crystal	symmetry	case	theory	remark	(+/0) donor level above the valence band [eV]
BaGa4O7	Pmn21	K on Ba's site	ML-HSE06 hybrid DFT	further charges may be stable	0.02
HfSe2	P-3m1	F on Se's site	ML-r2SCAN+rVV10 with HSE06 band edges	further charges may be stable	1.14
AlInSb2	P-4m2	Mn_{In}	ML-r2SCAN+rVV10 with HSE06 band edges	further charges may be stable	0.01
Ni4Bi2O9	P-3c1	Bi_{Ni}	ML-HSE06 hybrid DFT	further charges may be stable	1.33
NbPmO4	P21/c	Nb_{i}	ML-r2SCAN with HSE06 band edges	further charges may be stable; 4f levels left out	4.02
VKO2F2	P1	H_{i}	ML-DD-RSH-CAM	further charges may be stable	3.06
GaZnAgTe3	Cm	Si_{Ga}	ML-r2SCAN+rVV10 with HSE06 band edges	further charges may be stable	0.84
HfGeO4	P2/c	Nb_{Hf}	ML-r2SCAN with HSE06 band edges	further charges may be stable	3.51
BiAgSe2	P-3m1	Se_{Ag}	ML-HSE06 hybrid DFT	further charges may be stable	0.53
Hg2Cd6Zn4Se3O9	P-4m2	V_{Zn}	ML-HSE06 hybrid DFT	further charges may be stable	0.47
BaCoAsF	P4/nmm	La on Ba's site	ML-r2SCAN with HSE06 band edges	further charges may be stable	0.85
SrPtB2O6	R-3	V_{O}	ML-HSE06 hybrid DFT	further charges may be stable	1.52
InMg2PN4	Pmn21	Al_{Mg}	ML-HSE06 hybrid DFT	further charges may be stable	3.18
ZrCaO3	Pnma	N_{O}	ML-r2SCAN with HSE06 band edges	further charges may be stable	2.00
Cu2SiTe3	Cc	Ni_{Cu}	ML-HSE06 hybrid DFT	further charges may be stable	0.08
UTm6O12	R-3	H_{i}	ML-HSE06 hybrid DFT	further charges may be stable; 4f levels left out	2.47
Zn4Ca4Te7Se	P21/m	Tm_{Ca}	ML-r2SCAN+rVV10 with HSE06 band edges	further charges may be stable; 4f levels left out	1.95
Cu6GeO8	Fm-3m	O vacancy	ML-r2SCAN with HSE06 band edges	further charges may be stable	1.25
W2AgTmO8	P2/c	I_{O}	ML-HSE06 hybrid DFT	further charges may be stable; 4f levels left out	2.53
IrSrO4	Pbcn	Mo_{Ir}	ML-HSE06 hybrid DFT	further charges may be stable	1.44
Cd2Mg2TeSe3	C2	Sc_{Mg}	ML-r2SCAN+rVV10 with HSE06 band edges	further charges may be stable	2.24
Zn4CdO5	I-4m2	V_{O}	ML-r2SCAN with HSE06 band edges	further charges may be stable	1.53
Al7YN8	Cm	Zr_{Y}	ML-r2SCAN with HSE06 band edges	further charges may be stable	4.12
CuGeAsS	R3m	H_{i}	ML-r2SCAN with HSE06 band edges	further charges may be stable	0.35